These calculated values have been blurred a little, so none is exact.

For the Ge/Si(110) heterostructure with an interfacial Ge or Si atom replaced by Be (1.59×10¹⁴/cm²), the approximate r²SCAN energy with respect to the main interfacial site when replacing Ge in the first atomic layer of germanium is 0.31 eV.
For diffusion of the Au_Mo-v_Mo complex in bcc molybdenum (Im-3m), we find the approximate r²SCAN Q_d to be about 4.27 eV.
The approximate r²SCAN prediction for the metastable acceptor ionization energy (0/−) of the S-Li pair (S_O–Li_Ga) in monoclinic gallium sesquioxide is about 1.25 eV.
For a PtTeS/phosphorene heterobilayer (remark: unreliable, as it has next to no gap), the electron barrier from the bottom layer into the top layer expected from approximate r²SCAN+rVV10 with HSE06 band edges is about -1.18 eV.
For substitutional Sb on Ge site 4, coordinated by 1 Ti, 1 Ge and 3 Si, in atomic layer 3 of the Si0.5Ge0.5/amorphous Ti0.33(Si,Ge)0.67 interface (sample 4), we find the approximate r²SCAN (VASP, relaxed) electron injection barrier shift to be about -0.1 eV.
The transition level ε(+/−) measured down from the CBM for the Ga-In pair (Ga_i–In_Ga) in wurtzite gallium mononitride (remark: the host may rearrange around In_Ga–Ga_i(-1)), according to approximate HSE, is -0.20 eV.
For the grain boundary segregation free energy of a solid solution of lanthanum in tantalum at a temperature of 650 K, approximate r²SCAN yields -1.4 eV.
Question: For single-layer InSe in contact with Cu(111) (remark: this method failed a lab check: a barrier's change between two contacts, against spectra), what is the p-type SBH in approximate r²SCAN+rVV10 with HSE06 band edges? Answer: about 2.00 eV.
The approximate r²SCAN (VASP, relaxed) electron injection barrier shift for In for Si in plane 2 (site 4, with 4 Si as neighbours) at a contact of amorphous Mo0.33Si0.67 on Si, sample 2 is about 0.2 eV.
In the case of F_i diffusion in C54 titanium disilicide (Fddd), the migration barrier height along [3 0 -1] from approximate r²SCAN is 0.21 eV.
Estimated monovacancy formation energy for diffusion of the Co_Ag-v_Ag complex in fcc metallic silver (Fm-3m) (approximate r²SCAN): 0.75 eV.
With approximate HSE, the transition level ε(2+/0) measured from the VBM for the P-P pair (P_Si–P_C) in 4H-carborundum is 2.70 eV.
Method: approximate r²SCAN; property: E(solute at interface) − E(solute in bulk Si0.75Ge0.25); structure: a substitutional S impurity (Ge or Si site) at the Si0.75Ge0.25-on-Si(110) interface (1.19×10¹⁴/cm²) (remark: the alloy is an ordered stand-in); value: about 0.1 eV.
